All results below come from a machine-learned surrogate that estimates what the named method would give; none is a calculation or measurement. Some random noise has been added.

According to ML-r2SCAN, the interfacial segregation energy for Be on the Si sublattice where Rh2Si meets SiGe(001) (remark: an idealized interface) equals -1.1 eV.
Applied to Zn at an interstitial site located at the Si(001)/YNi (relaxed from COD 2106095) boundary (remark: an idealized interface), ML-r2SCAN gives the segregation energy (minimum dopant energy over interface sites minus its energy within the semiconductor) as -2.1 eV.
For an interface between amorphous HfO2 and Si3Ge(001) containing the Mn interstitial (remark: an idealized interface; a learned potential made the glass), the ML-r2SCAN bulk-to-interface transfer energy (dopant energy at the best interface site minus that in the semiconductor) is 0.10 eV.
As for a single As atom replacing Si where Pd5B2 meets Si(001) (remark: an idealized interface), the interfacial segregation energy with ML-r2SCAN comes out at about -1.4 eV.
The ML-r2SCAN prediction for the segregation energy (negative when the best interface site is more stable than a site inside the semiconductor) of one Zn atom in an interstitial position placed at the amorphous TiZrO4-on-Ge(001) interface (remark: an idealized interface; a learned potential made the glass) is -2.2 eV.
The value we adopt for the ML-r2SCAN best-site segregation energy (interface minus semiconductor interior) of an extra Ru atom between lattice sites at the boundary between Si(110) and a film of WN (WC type) (remark: an idealized interface) is -2.0 eV.
For a single Hf interstitial at the interface between Be and Ge(110) (remark: an idealized interface), ML-r2SCAN gives the dopant segregation energy (best interface site relative to the semiconductor interior, negative if the interface is preferred) as -2.37 eV.
The value we adopt for the ML-r2SCAN energy of segregation (dopant at the optimal interface site minus dopant in the semiconductor) of P substituting for Si located at the Si(110)/Ca (fcc) boundary (remark: an idealized interface) is -1.45 eV.
Going by ML-r2SCAN, the interfacial segregation energy for one Ta atom in an interstitial position at the Os/Si(001) interface (remark: an idealized interface) should be about -3.09 eV.
Modelling an interface between Y3Si5 (AlB2 type with ordered vacancies) and Ge(001) containing B substituting for Ge (remark: an idealized interface) with ML-r2SCAN, one finds that the segregation energy (dopant energy at the best interface site minus that inside the semiconductor) is -0.9 eV.
